Estimates, from a fitted model

Cu2.09Cd1.06Ge0.95Se3.95S0.05 (RT): ML-estimated energy gap = 1.25 electronvolts
The ML-estimated highest phonon frequency characteristic of Lu13Gd3O24 is 651 cm^-1.